These calculated values have been blurred a little, so none is exact

At the approximate HSE level, La on Zr's site next to Si on Zr's site in monoclinic ZrO2 in P21/c (remark: the host may rearrange around La_Zr–Si_Zr(+1)) shows a (0/+1) level relative to the valence band maximum of 0.7 eV.